Q: What does ML-r²SCAN+U and HSE06 give for MgN2O5 in Cmcm?
A: The electronic permittivity is 2.40.

Task: estimate the ML-DFT (r2SCAN) result for K4FeTeOF9 in P3m1.
Answer: electronic permittivity by r2SCAN 2.26